At the ML-r2SCAN+rVV10 level, Li$_{3}$Ti$_{8}$Co$_{3}$Si$_{6}$Sb$_{8}$ (space group R3m, rhombohedral) shows a shear modulus of 70 GPa. According to ML-r2SCAN+rVV10, a NdScO$_{3}$(100)/SrTiO$_{3}$(110) junction (remark: this method failed a lab check) has a work of separation of 2.96 J/m².